# Properties predicted by machine learning for materials that may not exist (not calculations)

With ML-HSE06 hybrid DFT, we obtain for Ba5ZrN4F2 in Amm2, orthorhombic a predicted band gap including spin-orbit coupling of 1.7 eV.
Calculations on ZrNp2Ge4RuRh5 in I4mm, tetragonal with ML-r2SCAN meta-GGA yield a predicted band gap including spin-orbit coupling of 0.0 eV.
With ML-r2SCAN meta-GGA, we obtain for TiHf2Mo6 in P-31m, trigonal a predicted band gap including spin-orbit coupling of 0.0 eV.
Calculations on K3InO3 in P21/m, monoclinic with ML-HSE06 hybrid DFT yield a predicted band gap including spin-orbit coupling of 3.4 eV.
Calculations on AgNi6Al6 in Immm, orthorhombic with ML-r2SCAN meta-GGA yield a predicted band gap including spin-orbit coupling of 0.0 eV.
With ML-r2SCAN meta-GGA, we obtain for Si3AuN in Pm-3m, cubic a predicted band gap including spin-orbit coupling of 0.0 eV.
Calculations on Pt2AlB2 in I4/mmm, tetragonal with ML-r2SCAN meta-GGA yield a predicted band gap including spin-orbit coupling of 0.0 eV.
Calculations on VPd2Zn in Pm-3m, cubic with ML-r2SCAN meta-GGA yield a predicted band gap including spin-orbit coupling of 0.0 eV.